# Values estimated by a neural network (not calculations)

* NbN (10-12) (P-6m2)/Mg₃Sb₂ (10-11) (P-3m1) stack: ML-r2SCAN+rVV10 with HSE06 band edges (remark: this method failed a lab check) n-type Schottky barrier -0.07 eV
* Ni₃Sn₄ (001) (C2/m)/ScBO₃ (10-14) (R-3c) stack: ML-r2SCAN+rVV10 with HSE06 band edges (remark: this method failed a lab check) n-type Schottky barrier 2.02 eV
* HfSi (210) (Pnma)/MgSiN₂ (100) (Pna2₁) stack: ML-r2SCAN+rVV10 with HSE06 band edges (remark: this method failed a lab check) n-type Schottky barrier 2.91 eV
* Ti₆O (0001) (P-31c)/NaCl (100) (Fm-3m) stack: ML-r2SCAN+rVV10 with HSE06 band edges (remark: this method failed a lab check) n-type Schottky barrier 0.89 eV
* NbN (100) (Fm-3m)/TiO₂ (101) (I4₁/amd) stack, coincidence cell 2: ML-r2SCAN+rVV10 with HSE06 band edges (remark: this method failed a lab check) n-type Schottky barrier 0.13 eV
* R-3m MoB2(01-12) on F-43m InSb(111)B, fit 2: ML-r2SCAN+rVV10 with HSE06 band edges (remark: this method failed a lab check) n-type Schottky barrier -0.01 eV
* FePt (001) (P4/mmm)/AlAs (110) (F-43m) stack: ML-r2SCAN+rVV10 with HSE06 band edges (remark: this method failed a lab check) n-type Schottky barrier 0.79 eV
* SrPd₂ (110) (Fd-3m)/MgH₂ (110) (P4₂/mnm) stack: ML-r2SCAN+rVV10 with HSE06 band edges (remark: this method failed a lab check) n-type Schottky barrier 1.54 eV
* Co₂Si (100) (Pnma)/BiPO₄ (10-10) (P3₁21) stack: ML-r2SCAN+rVV10 with HSE06 band edges (remark: this method failed a lab check) n-type Schottky barrier 1.99 eV
* Fm-3m ThN(100) on Pnma CaTiO3(100): ML-r2SCAN+rVV10 with HSE06 band edges (remark: this method failed a lab check) n-type Schottky barrier 0.21 eV
* ZrIr₃ (100) (Pm-3m)/Bi₄Si₃O₁₂ (100) (I-43d) stack: ML-r2SCAN+rVV10 with HSE06 band edges (remark: this method failed a lab check) n-type Schottky barrier 2.32 eV
* YSi₂ (001) (I4₁/amd)/SiB₃ (110) (Imma) stack: ML-r2SCAN+rVV10 with HSE06 band edges (remark: this method failed a lab check) n-type Schottky barrier 0.81 eV
* C (0001) (P6₃/mmc)/Y₂SiO₅ (11-1) (C2/c) stack: ML-r2SCAN+rVV10 with HSE06 band edges (remark: this method failed a lab check) n-type Schottky barrier 4.11 eV
* Co₂B (101) (I4/mcm)/Gd₃NbO₇ (100) (Cmcm) stack, coincidence cell 2: ML-r2SCAN+rVV10 with HSE06 band edges (remark: this method failed a lab check; 4f levels left out) n-type Schottky barrier 1.17 eV
* Mo₃Si (110) (Pm-3n)/Si₃N₄ (10-10) (P31c) stack: ML-r2SCAN+rVV10 with HSE06 band edges (remark: this method failed a lab check) n-type Schottky barrier 3.79 eV
* P63/mmc Ru(10-11) on P-4m2 AlGaAs2(100) [zincblende (110)]: ML-r2SCAN+rVV10 with HSE06 band edges (remark: this method failed a lab check) n-type Schottky barrier 0.64 eV
* P6/mmm BaAg5(0001) on Pnma Bi2S3(100): ML-r2SCAN+rVV10 with HSE06 band edges (remark: this method failed a lab check) n-type Schottky barrier -0.21 eV
* C2/m TaAs2(100) on Fd-3m C(111): ML-r2SCAN+rVV10 with HSE06 band edges (remark: this method failed a lab check) n-type Schottky barrier 4.13 eV
* Ni₃Sn₄ (100) (C2/m)/Ba₂Bi₂O₅ (10-1) (P2₁/c) stack: ML-r2SCAN+rVV10 with HSE06 band edges (remark: this method failed a lab check) n-type Schottky barrier 0.55 eV
* K (111) (Im-3m)/Y₃TaO₇ (110) (C222₁) stack: ML-r2SCAN+rVV10 with HSE06 band edges (remark: this method failed a lab check) n-type Schottky barrier 0.44 eV
* YSi (010) (Cmcm)/AlN (10-10) (P6₃mc) stack, coincidence cell 2: ML-r2SCAN+rVV10 with HSE06 band edges (remark: this method failed a lab check) n-type Schottky barrier 2.30 eV
* W (100) (Im-3m)/InF₃ (01-12) (R-3c) stack: ML-r2SCAN+rVV10 with HSE06 band edges (remark: this method failed a lab check) n-type Schottky barrier 0.45 eV
* P4/mmm TiAl(101) on Fm-3m CaF2(111), fit 2: ML-r2SCAN+rVV10 with HSE06 band edges (remark: this method failed a lab check) n-type Schottky barrier 2.60 eV
* CuAl₂ (101) (I4/mcm)/CdSe (100) (F-43m) stack: ML-r2SCAN+rVV10 with HSE06 band edges (remark: this method failed a lab check) n-type Schottky barrier 0.11 eV